Machine-learning estimates, not calculations

* polar orthorhombic HfO2, diffusing N interstitials in the +5 charge state: estimated r2SCAN migration barrier 1.34 eV
* 4H-SiC, Ga_C-V_Si pair: ML-predicted HSE06 (remark: shallow levels aren't counted) ε(-2/-3) − E_V 2.91 eV